{"compound": "Ti4Nb5In2", "space_group": "C2/m", "method": "ML-r²SCAN", "plasma energy ħω_p [eV]": 2.57}
{"compound": "Zr3Ti11Nb3Zn3", "space_group": "C2/m", "method": "ML-r²SCAN", "plasma energy ħω_p [eV]": 1.90}
{"compound": "Hf3V3Ir2", "space_group": "R32", "method": "ML-r²SCAN", "plasma energy ħω_p [eV]": 2.63}
{"compound": "ScWPdZn", "space_group": "Pmmm", "method": "ML-r²SCAN", "plasma energy ħω_p [eV]": 4.63}
{"compound": "V3N2S", "space_group": "P63/mmc", "method": "ML-r²SCAN", "plasma energy ħω_p [eV]": 2.74}
{"compound": "La4InGe", "space_group": "C2/c", "method": "ML-r²SCAN", "plasma energy ħω_p [eV]": 1.98}
{"compound": "Ti3B3N", "space_group": "Cmcm", "method": "ML-r²SCAN", "intraband plasma energy at the r2SCAN level [eV]": 3.02}
{"compound": "PdAuAl2", "space_group": "Fm-3m", "method": "ML-r²SCAN", "plasma energy ħω_p [eV]": 7.95}
{"compound": "Sc3ZrN", "space_group": "P21/m", "method": "ML-r²SCAN", "plasma energy ħω_p [eV]": 1.88}
{"compound": "YSc4Mg", "space_group": "P4/mmm", "method": "ML-r²SCAN+rVV10, from the Fermi surface", "mean intraband plasma frequency [eV]": 2.53}
{"compound": "Mn2Pd5Al", "space_group": "Pbam", "method": "ML-r²SCAN, from the Fermi surface", "mean intraband plasma frequency [eV]": 4.11}
{"compound": "Tb11Pd4In9", "space_group": "Cmmm", "method": "ML-r²SCAN", "plasma energy ħω_p [eV]": 2.66}
{"compound": "CuO2", "space_group": "Pbca", "method": "ML-r²SCAN", "plasma energy ħω_p [eV]": 1.87}
{"compound": "Ti4C3", "space_group": "C2/m", "method": "ML-r²SCAN", "plasma energy ħω_p [eV]": 3.21}
{"compound": "Sr3Ca2Ni10Ge5Sb5", "space_group": "Pmn21", "method": "ML-r²SCAN", "plasma energy ħω_p [eV]": 2.89}
{"compound": "NiCu2Zn6", "space_group": "P-3m1", "method": "ML-r²SCAN", "plasma energy ħω_p [eV]": 7.62}
{"compound": "Tm3Ir4", "space_group": "R-3", "method": "ML-r²SCAN", "plasma energy ħω_p [eV]": 2.29}
{"compound": "InNiAgSi", "space_group": "F-43m", "method": "ML-r²SCAN", "plasma energy ħω_p [eV]": 6.06}
{"compound": "TiCo5Al2", "space_group": "I4/mmm", "method": "ML-r²SCAN", "plasma energy ħω_p [eV]": 3.52}
{"compound": "LaIrPt2Ga2", "space_group": "P-3m1", "method": "ML-r²SCAN", "plasma energy ħω_p [eV]": 4.58}
{"compound": "La2ZnSnN", "space_group": "R3m", "method": "ML-r²SCAN", "plasma energy ħω_p [eV]": 2.84}
{"compound": "Mn5SnTe9Se", "space_group": "C2/m", "method": "ML-r²SCAN+rVV10", "plasma energy ħω_p [eV]": 2.54}
{"compound": "AgSnPdTe3", "space_group": "Pnma", "method": "ML-r²SCAN+rVV10", "plasma energy ħω_p [eV]": 2.71}
{"compound": "Y6CTe3S2", "space_group": "C2/m", "method": "ML-r²SCAN", "plasma energy ħω_p [eV]": 2.79}
{"compound": "AcZr2S4", "space_group": "Cmcm", "method": "ML-r²SCAN", "plasma energy ħω_p [eV]": 2.54}
{"compound": "La3GaNi2", "space_group": "Fd-3m", "method": "ML-r²SCAN", "plasma energy ħω_p [eV]": 2.10}
{"compound": "NiRu9Cu2", "space_group": "P4/mmm", "method": "ML-r²SCAN", "plasma energy ħω_p [eV]": 4.75}
{"compound": "MoFe4Sb4", "space_group": "I4/m", "method": "ML-r²SCAN", "plasma energy ħω_p [eV]": 2.23}
{"compound": "Fe32Si7GeAs21P3", "space_group": "Cmce", "method": "ML-r²SCAN", "plasma energy ħω_p [eV]": 1.32}
{"compound": "La2Mg16Ag", "space_group": "R3m", "method": "ML-r²SCAN", "plasma energy ħω_p [eV]": 2.80}
{"compound": "Ni8Pd5Pt35", "space_group": "P4/nmm", "method": "ML-r²SCAN", "plasma energy ħω_p [eV]": 4.93}
{"compound": "Co2ZnSn2", "space_group": "Pmma", "method": "ML-r²SCAN", "plasma energy ħω_p [eV]": 3.16}